Estimated by a model fitted to DFT

estimated r2SCAN+rVV10 predicts that a film of Ti$_3$AlC$_2$(0001) [P6$_3$/mmc] on La$_2$O$_2$Te(103) [I4/mmm] (remark: this method failed a lab check: work of separation) has a work of interfacial separation of 1.97 J/m².
estimated r2SCAN+rVV10 gives Pbcn W2C(101) on C2/m AlNbO4(001) (remark: this method failed a lab check: work of separation) a work of interfacial separation of 1.28 J/m².
estimated r2SCAN+rVV10 gives a film of Cu(100) [Fm-3m] on Ta$_6$S(100) [C2/c] a work of interfacial separation of 3.25 J/m².
estimated r2SCAN+rVV10 gives a film of CuS(0001) [P6$_3$/mmc] on NaI(100) [Fm-3m] (remark: this method failed a lab check: work of separation) a work of interfacial separation of 0.43 J/m².
estimated r2SCAN+rVV10 gives the Zn(0001)/HfO$_2$(001) (tetragonal zirconia structure) interface (remark: this method failed a lab check: a work of adhesion's change between two substrates) a work of separation (WoS) of 0.45 J/m².
estimated r2SCAN+rVV10 predicts that a film of HoRh(111) [Pm-3m] on Zr$_2$Ni(110) [I4/mcm] has a work of interfacial separation of 4.02 J/m².
estimated r2SCAN+rVV10 gives a film of CaAg(111) [Cmcm] on In(101) [I4/mmm] a work of interfacial separation of 1.5 J/m².
estimated r2SCAN+rVV10 predicts that a film of Nb$_2$Se$_3$(10-1) [P2$_1$/m] on HfS$_3$(001) [P2$_1$/m] (remark: this method failed a lab check: work of separation) has a work of interfacial separation of 0.31 J/m².